Within ML-HSE06, the S self-interstitial in HgCdS2 (space group Pmn21) (remark: further charges may be stable) is found to have a transition level ε(+1/0) measured from the VBM of 0.55 eV. Within ML-r2SCAN+rVV10 with HSE06 band edges, Ta(110) deposited on LiNbO3(11−20) is found to have an n-type SBH of 0.77 eV. Within ML-r2SCAN+rVV10 with HSE06 band edges, Ru(0001) on SrO-ended SrTiO3(001) (cubic perovskite structure) is found to have an n-type SBH of 1.31 eV. Within ML-r²SCAN, the a-ZrO2/Ag3Al interface (remark: a learned potential made the glass) is found to have an unrelaxed interfacial separation energy per unit area of 1.16 J m-2. Within ML-r²SCAN, Zn10Fe4Ir8Pt5 (space group P4/mmm) is found to have a compression modulus of 214 GPa. A Ho dopant on a Mg site in NaMgScSe3 (space group R3m) was studied in ML-r2SCAN with HSE06 band edges (remark: further charges may be stable; 4f levels left out), where its transition level ε(+1/0) measured from the VBM equals 2.23 eV. Within ML-r²SCAN, Gd2CO (space group P-4m2) is found to have an estimated band-gap energy of 0.00 eV. W(110) deposited on NbO(110) was studied in ML-r2SCAN+rVV10 (remark: this method failed a lab check), where its work of separation W_sep equals 3.82 J m-2. A Cl dopant on an O site in SrCa5O6 (space group C2/m) was studied in ML-HSE06 (remark: further charges may be stable), where its transition level ε(+1/0) measured from the VBM equals 5.21 eV. A Sr interstitial defect in BaPrAlTiO6 (space group P21/m) was studied in an ML model of the study of a defect (r2SCAN, against HSE06's band edges, with one trapped carrier's self-interaction removed) (remark: further charges may be stable), where its E_form (mid-gap Fermi level, growth conditions favoring the defect) equals 4.81 eV. R-3m Pt3Te4(0001) on C2/m TaTe2(20-1) was studied in ML-r2SCAN+rVV10 (remark: this method failed a lab check), where its work of separation W_sep equals 0.36 J m-2. ZnGa8 (space group I4/mmm) was studied in ML-r²SCAN, where its estimated band-gap energy equals 0.00 eV. Al3Ga2Ag2Au3S10 (space group Cc) was studied in ML-r²SCAN, where its electronic contribution to the dielectric constant from r2SCAN equals 6.26. Within ML-r2SCAN+rVV10 with HSE06 band edges, Sb(0001) (R-3m) deposited on LaFeO3(110) (Pnma) (remark: this method failed a lab check) is found to have an n-type SBH of 1.24 eV. Within ML-r²SCAN, LiSrAsO4 (space group Pna21) is found to have a hole effective mass of 7.4 m_e. amorphous Ga18Si10S72 was studied in an ML model of a learned potential, where its density (d) equals 2.32 g/cm³. Within ML-r2SCAN+U, Nd4MgCr3O12 (space group P-1) is found to have an electron effective mass m* of 3.6 m_e. Within ML-r2SCAN+rVV10, KI(100) (Fm-3m) covered by BaSiF6(11-20) (R-3m) (remark: this method failed a lab check) is found to have a work of separation W_sep of 0.25 J m-2. Ni(100)/monolayer InSe was studied in ML-r2SCAN+rVV10, where its unrelaxed separation energy per unit area equals 1.88 J m-2. Pd7Ge2Sb (space group I4/mmm) was studied in ML-r²SCAN, where its formation enthalpy equals -0.45 eV per atom. Within ML-r²SCAN, Y2W2O9 (space group P-1) is found to have a modulus of rigidity (G) of 57 GPa. Ba2Au2In (space group P4/mbm) was studied in ML-r²SCAN, where its plasma frequency equals 3.53 eV. Within ML-HSE06, Sr2SnGeSe4 (space group Cm) is found to have an estimated band-gap energy of 1.01 eV. Ti-doped B2O3 glass (7 cation % Ti) was studied in ML-r2SCAN with HSE06's shift (remark: a learned potential made the glass; this method failed a lab check), where its estimated band gap energy by the Tauc method equals 5.32 eV.